Surrogate-model predictions for known or invented materials (not simulated directly).

Calculations on Bi9In5Ba3 in Imma with ML-r2SCAN yield a predicted energy gap of 0.00 eV.